* amorphous 37Ta2O5–42.5ZnO–20.5La2O3 (mol%): ML-r2SCAN with HSE06's shift (remark: a learned potential made the glass; this method failed a lab check) estimated Tauc band gap 4.88 eV
* tetragonal RbLi(NO3)2(110) slab (space group I-42d), from the bulk band edges: ML-r²SCAN ionization energy 7.09 eV
* trigonal BiI3 (bismuth iodide) (space group P-31m), Te replacing Bi: ML-DD-RSH-CAM (remark: further charges may be stable) (0/+1) level relative to the valence band maximum 1.63 eV
* Cmmm Ta5B6(111) on P-421m AgYTe2(001): ML-r2SCAN+rVV10 (remark: this method failed a lab check) separation work 1.45 J/m^2
* bilayer Ta2WS6: ML-r2SCAN+rVV10 (remark: this method failed a lab check) interfacial work of separation 0.368 J/m^2
* triclinic Tb6NiBr10 (terbium nickel bromide) (space group P-1), Zn replacing Br, at the allowed chemical potentials that minimize its formation energy: ML-r2SCAN+rVV10 with HSE06 band edges (remark: further charges may be stable) formation energy ΔEf with the Fermi level at the center of the bandgap 1.65 eV
* Li8GeSb (space group Pmmm), (113) surface: ML-r2SCAN+rVV10 work function φ 3.13 eV
* F-43m TiPtGe(100) on I41/a SrWO4(001): ML-r2SCAN+rVV10 with HSE06 band edges VBO (film − the substrate) 4.43 eV
* crystalline HfTaN2/amorphous HfO2, with 7 interfacial O atoms per nm²: ML-r²SCAN (remark: a learned potential made the glass; this method failed a lab check) effective work function of the metal on the dielectric 4.39 eV
* orthorhombic Zr4SiN2 (space group Cmcm): ML-r²SCAN electron-phonon resistivity at 300 K 63 μΩ-cm
* cubic Mg4P6ON12 (space group I-43m), N-on-Mg antisite: ML-r2SCAN with HSE06 band edges (remark: further charges may be stable) (0/+1) level relative to the valence band maximum 1.51 eV
* tetragonal Cu2CrGa intermetallic (space group P4/mmm): ML-r²SCAN bulk modulus 127 GPa
* monoclinic Cu2CdZrSe4 (copper cadmium zirconium selenide) (space group Cc), (021) facet: ML-RPBE DFT (RPBE) adsorption energy for O* 1.18 eV
* Cu2WS4 (space group I-42m), Mg on Cu's site: ML-r2SCAN+rVV10 with HSE06 band edges (remark: further charges may be stable) (0/+1) level relative to the valence band maximum 1.47 eV
* GaY5P3 (space group Amm2): ML-r²SCAN modulus of rigidity (G) 53 GPa
* Ca3Si/amorphous Al2O3: ML-r²SCAN (remark: a learned potential made the glass; this method failed a lab check) effective work function of the metal on the dielectric 3.20 eV
* orthorhombic TaMoRhPt intermetallic (space group Pmmm): ML-r²SCAN free-carrier plasma frequency 6.32 eV
* La2O2Te (103)/La2SiO5 (10-1) stack: ML-r2SCAN+rVV10 with HSE06 band edges VBO (film − the substrate) 2.86 eV
* NbPt2 on In2AsP(110): ML-r2SCAN with HSE06 band edges (remark: this method failed a lab check) φBn -0.05 eV
* orthorhombic CaGa2S4 (calcium gallium sulfide) (space group Fddd), N replacing S: ML-HSE (remark: further charges may be stable) (-1/0) level relative to the valence band maximum 0.93 eV
* Rh (space group Fm-3m), dilute In solute: ML-r²SCAN E_sol relative to the pure solute element -0.41 eV
* amorphous As33Se19Ga9S39: an ML model of a learned potential density (d) 3.59 g/cm3
* CaMg2Bi2 (space group P-3m1), Al on Mg's site, in the growth that favours it most: ML-r2SCAN+rVV10 with HSE06 band edges (remark: further charges may be stable) formation energy ΔEf with the Fermi level at the center of the bandgap 0.57 eV
* HfTe2 (space group P-3m1), Ti on Hf's site: ML-HSE (remark: further charges may be stable) (-1/0) level relative to the valence band maximum 0.33 eV
* tetragonal SiCu(111) slab (space group P4/mmm): ML-r2SCAN+rVV10 work function φ 4.67 eV
* orthorhombic Rb6Na3CuPb3Cl16 (space group Cmcm): ML-HSE estimated Eg 3.44 eV
* amorphous Si66B18Y16 oxynitride with 60% N: ML-r2SCAN+rVV10 (remark: a learned potential made the glass) energy of formation from the elements -1.87 eV atom⁻¹
* amorphous Si95Ti5 oxynitride with 28% N: an ML model of a learned potential density (d) 2.53 g/cm3
* PbHf0.75Sn0.25O3–K0.5Na0.5NbO3 heterointerface, pseudomorphic on La0.5Bi0.5Al0.25In0.75O3(001): an ML model of a dielectric-dependent hybrid with spin–orbit coupling (remark: this method failed a lab check) CBO (second layer − the first layer) -1.08 eV
* rhombohedral NiPdF6 (nickel palladium fluoride) (space group R-3), nickel–palladium anti-site defect pair, charge: 0: ML-r2SCAN+U formation energy of a pair of neighbouring anti-site defects 2.06 eV
* triclinic K2ZnSb(SH)S3 (space group P-1), N replacing S: ML-HSE (remark: further charges may be stable) (-1/0) level relative to the valence band maximum 1.41 eV
* amorphous Fe51Y35B14: ML-r²SCAN (remark: a learned potential made the glass) energy of formation from the elements 0.06 eV atom⁻¹